# A fitted model's guesses for known or invented materials

ML-r2SCAN run on Mg₂Au₃Ca (P6/mmm) finished: absorptive part ε_2 of the interband dielectric function averaged from 800 to 2500 nm = 32.1
ML-r2SCAN run on SnZnAu₄La₂ (P4) finished: absorptive part ε_2 of the interband dielectric function averaged from 800 to 2500 nm = 44.1
ML-r2SCAN run on Au₃PtCa₂ (Pmm2) finished: absorptive part ε_2 of the interband dielectric function averaged from 800 to 2500 nm = 11.9
ML-r2SCAN run on WAl₂CuCa (I4mm) finished: absorptive part ε_2 of the interband dielectric function averaged from 800 to 2500 nm = 29.0
ML-r2SCAN run on Np₃S₄ (I4̄3d) finished: absorptive part ε_2 of the interband dielectric function averaged from 800 to 2500 nm = 10.4
ML-r2SCAN run on Cu₉LuBi₂ (P4/mmm) finished: absorptive part ε_2 of the interband dielectric function averaged from 800 to 2500 nm = 43.4
ML-r2SCAN run on Ta3HfSi4 (P-6m2) finished: absorptive part ε_2 of the interband dielectric function averaged from 800 to 2500 nm = 30.1
ML-r2SCAN+rVV10 run on Bi₂CuSr (P4/nmm) finished: absorptive part ε_2 of the interband dielectric function averaged from 800 to 2500 nm = 19.1